Output of a DFT surrogate

Compound & Space group & Case & Functional & Remark & E_form at the VBM (q = 0) [eV] \\
\hline
SnCdCuAgSe₄ & I4̄ & Ag-on-Cd antisite, in the growth that favours it most & ML-r2SCAN+rVV10 with HSE06 band edges & further charges may be stable & 0.65 \\
tetragonal neodymium orthoniobate & - & O interstitial, in the growth that favours it most & ML-r2SCAN with HSE06 band edges & further charges may be stable & 2.41 \\